Estimates from a network trained on simulations for known or invented materials (not simulated directly)

ML-r2SCAN meta-GGA run on Ta4GaGeC2 [P-6m2] finished: bulk modulus = 214 GPa
ML-r2SCAN+rVV10 run on Hf0.75Sc0.12Mg0.1Al0.03O1.82 glass (remark: a learned potential made the glass) finished: formation energy = -3.67 eV/atom
ML-r2SCAN+rVV10 run on Al0.62Ta0.3La0.08O1.8 glass (remark: a learned potential made the glass) finished: formation energy = -3.21 eV/atom
ML-r2SCAN meta-GGA run on Ag1 Ga1 S3 Zn1 [C222], (010) surface finished: surface energy = 0.44 J/m²
ML-r2SCAN+U+rVV10 run on O20 Ti4 V4 Zn1 [Pm] finished: shear modulus = 40.8 GPa
ML-r2SCAN+rVV10 run on Hf1 Pb2 Se4 [Pbam] finished: estimated band gap = 1.07 eV
ML-r2SCAN meta-GGA run on K8 Mg4 Pd1 Pt3 Se16 [C2/c], (112) surface finished: ionization potential = 4.34 eV
ML-r2SCAN+rVV10 run on O7 Se1 Tc1 Te1 [R3] finished: estimated band gap = 1.77 eV